Estimates for ideal, clean interfaces

Task: estimate the ML-estimated r2SCAN+rVV10 result for TiSi2(021) (Cmcm) on a hexagonal Hf(10-11) substrate.
Answer: separation work 4.2 J m⁻²